# Output of a DFT surrogate for known or invented materials (not calculations)

ML-r2SCAN run on Cs2Zr2O5 (C2/m) finished: splitting between the lowest and second-lowest conduction bands = 0.55 eV